Machine-learning estimates, not calculations

We ran ML-predicted r2SCAN+rVV10 on ScN(100) [Fm-3m] on top of SrS(100) [Fm-3m] and found that its work of separation is 0.47 J/m².
When NiS(11-20) [R3m] on top of NbN(100) [Fm-3m] is calculated with ML-predicted r2SCAN+rVV10, the work of separation is 1.79 J/m².
When TbN(100) [Fm-3m] on top of InNbO4(010) [P2/c] is calculated with ML-predicted r2SCAN+rVV10, the work of separation is 1.93 J/m².
When MnPS3(001) [C2/m] on top of AlN(10-10) [P63mc] is calculated with ML-predicted r2SCAN+rVV10, the work of separation is 0.65 J/m².
When ZrAl3(001) [I4/mmm] on top of Ga2Se3(010) [Cc] is calculated with ML-predicted r2SCAN+rVV10 (remark: this method failed a lab check: work of separation), the work of separation is 1.15 J/m².
When MgPd(110) [Pm-3m] on top of SiTe2(10-10) [P-3m1] is calculated with ML-predicted r2SCAN+rVV10, the work of separation is 1.36 J/m².
When Pd2Si(10-10) [P-62m] on top of InSb(110) [F-43m] is calculated with ML-predicted r2SCAN+rVV10 (remark: this method failed a lab check: work of separation), the work of separation is 1.56 J/m².
When LuIr2(110) [Fd-3m] on top of YSi2(10-11) [P6/mmm] is calculated with ML-predicted r2SCAN+rVV10, the work of separation is 3.71 J/m².
We ran ML-predicted r2SCAN+rVV10 on W5Si3(110) [I4/mcm] on top of Cr(110) [Im-3m] and found that its work of separation is 4.49 J/m².
We ran ML-predicted r2SCAN+rVV10 on NbAs(001) [I41md] on top of BaMoO3(100) [Pm-3m] and found that its work of separation is 2.89 J/m².
When YbHg(111) [Pm-3m] on top of Pd4Se(100) [P-421c] is calculated with ML-predicted r2SCAN+rVV10, the work of separation is 3.25 J/m².
We ran ML-predicted r2SCAN+rVV10 on Fe(110) [Im-3m] on top of ZrOS(110) [P213] (remark: this method failed a lab check: work of separation) and found that its work of separation is 1.98 J/m².
We ran ML-predicted r2SCAN+rVV10 on P63/mmc Ti2AlC(0001) on Fm-3m PbTe(110) (remark: this method failed a lab check: work of separation) and found that its work of separation is 2.07 J/m².
We ran ML-predicted r2SCAN+rVV10 on Ag2BaGeS4(001) [I-42m] on top of Ba2ZrS4(001) [I4/mmm] and found that its work of separation is 0.6 J/m².
We ran ML-predicted r2SCAN+rVV10 on NbN(10-11) [P-6m2] on top of PrScO3(100) [Pnma] (remark: this method failed a lab check: work of separation) and found that its work of separation is 2.58 J/m².
When Cu3Sn(001) [Pmmn] on top of W(100) [Im-3m] is calculated with ML-predicted r2SCAN+rVV10, the work of separation is 3.74 J/m².